Surrogate-model predictions

P63/mmc Hf(10-10) with a P63/mmc Mg(10-10) overlayer; ML-estimated r²SCAN+rVV10; work of separation W_sep: 2.75 J/m2
Pm-3m Fe4N(100) with a Fd-3m TiW(111) [bcc (111)] overlayer; ML-estimated r²SCAN+rVV10; work of separation W_sep: 5.17 J/m2
La(001)/LaPO4(001); ML-estimated r²SCAN+rVV10 (remark: this method failed a lab check: a work of adhesion's change between two substrates); work of separation W_sep: 1.05 J/m2
I4/mcm W5Si3(100) with a Pm-3m NbO(100) overlayer; ML-estimated r²SCAN+rVV10; work of separation W_sep: 3.1 J/m2
CuZn(110) on MoSi2(001) (molybdenum disilicide structure); ML-estimated r²SCAN+rVV10 (remark: this method has passed no lab check, and failed one on pairs that react); work of separation W_sep: 2.71 J/m2
Pm-3m LuPd(110) on Fm-3m PbF2(110); ML-estimated r²SCAN+rVV10 (remark: this method failed a lab check: work of separation); work of separation W_sep: 1.78 J/m2
Pn-3m Cu2O(110) with a P63/mmc Cd(10-11) overlayer; ML-estimated r²SCAN+rVV10 (remark: this method failed a lab check: work of separation); work of separation W_sep: 1.58 J/m2
Cmcm AgCuS(110) with a Fd-3m Si(110) overlayer; ML-estimated r²SCAN+rVV10; work of separation W_sep: 1.63 J/m2
Pm-3n W(111) with an I4/m Nb4N5(100) overlayer; ML-estimated r²SCAN+rVV10; work of separation W_sep: 4.32 J/m2
Cmcm HfSi2(010) on P6/mmm BaAg5(10-10); ML-estimated r²SCAN+rVV10; work of separation W_sep: 2.39 J/m2
P63/mmc WS2(0001) with a R-3m RbTmO2(10-14) overlayer; ML-estimated r²SCAN+rVV10; work of separation W_sep: 0.42 J/m2
Fddd RuAl2(001) with a P-3m1 Ta2C(0001) overlayer; ML-estimated r²SCAN+rVV10 (remark: this method failed a lab check: work of separation); work of separation W_sep: 4.64 J/m2